{"formula": "ReLiNaCl₆", "sg": "Fm3̄m, cubic", "case": "temperature: 300 K", "xc": "ML-r2SCAN+rVV10", "coherence contribution to lattice thermal conductivity in percent": 19.5}